Estimates, from a fitted model

Table. ML-estimated lattice constant a [angstroms].
PrNi2P2 (I4/mmm): 3.923
K4Hf2Si3O12 (No. 167): 7.78
Sm4MgCo (No. 216): 14.45
DyZrAl (P-62m): 6.85
NaCeS2 (No. 166): 4.277
Cs3Bi0.3Sb1.7Br9 (No. 164): 8.32
N2CBr2 (P-3m1): 7.71
Dy6Cd(SiS7)2 (No. 173): 9.93
ScCuHg2 (No. 216): 6.65
ZnPd3 (No. 194): 4.016
PSeN (P-3m1): 5.957
Sr2PCl (No. 166): 4.446
Ba2Nb2Co2O9 (No. 158): 6.064
Na3MoBrO4 (No. 129): 7.68
Ba3Al2Ge3O12 (Ia-3d): 11.44
NaZn2Se2 (No. 139): 4.057
CeMn2 (No. 194): 6.90
CrSi2S (No. 194): 3.618
Ce3ZrBi5 (P63/mcm): 10.00
NaIn2Se3I (No. 216): 8.34
Pr2AlNbO7 (No. 227): 9.04
Sr8Ga8.2Si10Ge27.8 (Pm-3n): 10.78
InF (Fm-3m): 5.171
SrSc2B2Ir5 (No. 127): 9.23
PH2Cl (No. 82): 8.71
ZrBSi (P-62m): 4.020
Gd6AgTl5Se27 (No. 159): 8.77
LaInNi4 (No. 216): 6.61
TmGa4Mo2 (I4/mmm): 7.09
NaAgPd2 (No. 123): 3.828
CsCoTiF6 (P321): 9.32
Co21B5.9Pd0.1Sb2 (No. 225): 10.72